Estimates for ideal, clean interfaces

AlGaN2 (010) [wurtzite (10-10)] on a RbDyO2 (0001) substrate by surrogate r2SCAN+rVV10 => interface separation energy 0.58 J/m²
Nb4N5 (100) on a Ti2GaN (0001) substrate by surrogate r2SCAN+rVV10 => interface separation energy 4.73 J/m²
I4/mcm W5Si3(100) on P-31c Ti3O(10-10) by surrogate r2SCAN+rVV10 => interface separation energy 3.89 J/m²
Pm-3m BaMoO3(100) on R-3m RbHoO2(0001) by surrogate r2SCAN+rVV10 (remark: this method failed a lab check: work of separation) => interface separation energy 0.51 J/m²
HfSiS (001) on a CaTiO3 (010) substrate by surrogate r2SCAN+rVV10 (remark: this method failed a lab check: work of separation) => interface separation energy 0.46 J/m²
ScTe (10-11) on a NbRu (110) substrate by surrogate r2SCAN+rVV10 => interface separation energy 2.92 J/m²
BiTi8O7 (010) on a FeAs2 (001) substrate by surrogate r2SCAN+rVV10 (remark: this method failed a lab check: work of separation) => interface separation energy 2.11 J/m²
MgAu (100) on an Al (110) substrate by surrogate r2SCAN+rVV10 => interface separation energy 2.34 J/m²